Ra2CrNbO6 (Fm-3m), at 300 K
functional: ML-r2SCAN meta-GGA
monoisotopic lattice thermal conductivity: 9.0 W/m-K

non-crystalline Si0.66Ge0.34OxNy (N/(N+O) = 0.13)
functional: ML-r²SCAN with HSE06's shift
remark: a learned potential made the glass; this method failed a lab check
predicted optical band gap (Tauc): 4.95 eV

InAlN2 (Pna21), hydrogen interstitial defect (H_i)
functional: an ML model of the study of a defect (r²SCAN, against HSE06's band edges)
remark: further charges may be stable
defect formation energy E_f (EF at midgap, most favorable chemical potentials): 0.83 eV

CuSeBr (2L)
functional: ML-r²SCAN+rVV10
remark: this method failed a lab check
work of separation: 0.303 J/m2